Approximate values from a learned model for materials that may not exist (not calculations)

Calculations on amorphous Li95Si5 oxide with ML-r2SCAN+rVV10 (remark: a learned potential made the glass) yield a Young's modulus of 75 GPa. With ML-r2SCAN+rVV10, we obtain for amorphous Mg57Al43 oxynitride with 55% N (remark: a learned potential made the glass) a Young's modulus of 153 GPa. With ML-r2SCAN, we obtain for Ni–Ta–B glass (84 at.% Ni, 6 at.% Ta and 10 at.% B) (remark: a learned potential made the glass; the modulus is about 15% above a fully relaxed glass's) a Young's modulus of 131 GPa. Calculations on C:H glass (5 at.% H, mass density 2.384 g cm⁻³) with ML-r2SCAN+rVV10 (remark: a learned potential made the glass) yield a Young's modulus of 319 GPa. Calculations on amorphous B35Si34S16Al15 oxide with ML-r2SCAN+rVV10 (remark: a learned potential made the glass) yield a Young's modulus of 47.7 GPa. With ML-r2SCAN+rVV10, we obtain for amorphous Hf91La5Sr4 oxynitride with 32% N (remark: a learned potential made the glass) a Young's modulus of 149 GPa. Calculations on gallium boron oxide glass (Ga₀.₅₆B₀.₄₄O₁.₅) with ML-r2SCAN+rVV10 (remark: a learned potential made the glass) yield a Young's modulus of 78 GPa. Calculations on Ni–Zr–Co glass (79 at.% Ni, 11 at.% Zr and 10 at.% Co) with ML-r2SCAN (remark: a learned potential made the glass; the modulus is about 15% above a fully relaxed glass's) yield a Young's modulus of 128 GPa. With ML-r2SCAN+rVV10, we obtain for amorphous Sb oxynitride with 38% N (remark: a learned potential made the glass) a Young's modulus of 56 GPa. Calculations on amorphous Mg65B35 oxynitride with 25% N with ML-r2SCAN+rVV10 (remark: a learned potential made the glass) yield a Young's modulus of 107 GPa. With ML-r2SCAN+rVV10, we obtain for amorphous Ge43Se8Ga49 (remark: a learned potential made the glass) a Young's modulus of 80 GPa. With ML-r2SCAN+rVV10, we obtain for silicon boron aluminum oxide glass (B/(Si+B+Al) = 0.16, Al/(Si+B+Al) = 0.13) (remark: a learned potential made the glass) a Young's modulus of 61 GPa. With ML-r2SCAN+rVV10, we obtain for Si₀.₆₁₈B₀.₃₂₆C₀.₀₅₆:H glass (11 at.% H, mass density 2.450 g cm⁻³) (remark: a learned potential made the glass) a Young's modulus of 146 GPa. Calculations on amorphous Sc84Ni16 at 2.341 g/cm³ with ML-r2SCAN+rVV10 (remark: a learned potential made the glass) yield a Young's modulus of 62 GPa. Calculations on AlSiBON glass (19.6 at.% Al, 12.7 at.% Si, 8.6 at.% B, 42 at.% O and 17.1 at.% N) with ML-r2SCAN+rVV10 (remark: a learned potential made the glass) yield a Young's modulus of 134 GPa. Calculations on zinc silicon tin oxide glass (Si/(Zn+Si+Sn) = 0.35, Sn/(Zn+Si+Sn) = 0.22) with ML-r2SCAN+rVV10 (remark: a learned potential made the glass) yield a Young's modulus of 89 GPa. With ML-r2SCAN+rVV10, we obtain for amorphous Hf79N21 at 2.488 g/cm³ (remark: a learned potential made the glass) a Young's modulus of 142 GPa. Calculations on Nb–Ge–Si–Se glass (27 at.% Nb, 18 at.% Ge, 28 at.% Si and 27 at.% Se) with ML-r2SCAN+rVV10 (remark: a learned potential made the glass) yield a Young's modulus of 79 GPa. With ML-r2SCAN, we obtain for Fe–Cr–B glass (59 at.% Fe, 10 at.% Cr and 31 at.% B) (remark: a learned potential made the glass; the modulus is about 15% above a fully relaxed glass's) a Young's modulus of 201 GPa. Calculations on zinc silicon oxide glass (Si/(Zn+Si) = 0.4) with ML-r2SCAN+rVV10 (remark: a learned potential made the glass) yield a Young's modulus of 78 GPa. With ML-r2SCAN+rVV10, we obtain for amorphous Ge28Se52Te20 (remark: a learned potential made the glass) a Young's modulus of 15.9 GPa. Calculations on titanium niobium strontium phosphorus oxide glass (Nb/(Ti+Nb+Sr+P) = 0.23, Sr/(Ti+Nb+Sr+P) = 0.1, P/(Ti+Nb+Sr+P) = 0.06) with ML-r2SCAN+rVV10 (remark: a learned potential made the glass) yield a Young's modulus of 93 GPa. With ML-r2SCAN+rVV10, we obtain for Ge–As–Te–Se glass (31 at.% Ge, 37 at.% As, 24 at.% Te and 8 at.% Se) (remark: a learned potential made the glass) a Young's modulus of 29.7 GPa. Calculations on amorphous Si87Ba13 oxide with ML-r2SCAN+rVV10 (remark: a learned potential made the glass) yield a Young's modulus of 59 GPa. With ML-r2SCAN+rVV10, we obtain for amorphous Sn56Ge30Si14 oxide (remark: a learned potential made the glass) a Young's modulus of 91 GPa. With ML-r2SCAN, we obtain for Ni–W–Ta glass (58 at.% Ni, 22 at.% W and 20 at.% Ta) (remark: a learned potential made the glass; the modulus is about 15% above a fully relaxed glass's) a Young's modulus of 167 GPa. Calculations on Ta–Hf–Ni glass (44 at.% Ta, 32 at.% Hf and 24 at.% Ni) with ML-r2SCAN (remark: a learned potential made the glass; the modulus is about 15% above a fully relaxed glass's) yield a Young's modulus of 114 GPa. With ML-r2SCAN+rVV10, we obtain for Ge–As–Sb–S glass (3 at.% Ge, 4 at.% As, 13 at.% Sb and 80 at.% S) (remark: a learned potential made the glass) a Young's modulus of 13.3 GPa. Calculations on Au–As–C glass (52 at.% Au, 21 at.% As and 27 at.% C, mass density 2.298 g cm⁻³) with ML-r2SCAN+rVV10 (remark: a learned potential made the glass) yield a Young's modulus of 77 GPa. Calculations on amorphous N39Fe37Al24 oxide with ML-r2SCAN+rVV10 (remark: a learned potential made the glass) yield a Young's modulus of 68 GPa. Calculations on AlSiON glass (23.6 at.% Al, 18.6 at.% Si, 28.3 at.% O and 29.5 at.% N) with ML-r2SCAN+rVV10 (remark: a learned potential made the glass) yield a Young's modulus of 188 GPa. Calculations on Ge–Se–S glass (3 at.% Ge, 15 at.% Se and 82 at.% S) with ML-r2SCAN+rVV10 (remark: a learned potential made the glass) yield a Young's modulus of 10.6 GPa.